In₀.₃₁₂₅Al₀.₅₆₂₅Ga₀.₁₂₅Sb–In₀.₆₂₅Al₀.₃₇₅Sb heterointerface grown on In₀.₃₇₅Al₀.₆₂₅Sb(001) by ML-HSE06 + SOC (remark: this method failed a lab check) -> ΔE_c (In₀.₆₂₅Al₀.₃₇₅Sb relative to In₀.₃₁₂₅Al₀.₅₆₂₅Ga₀.₁₂₅Sb) -0.2 eV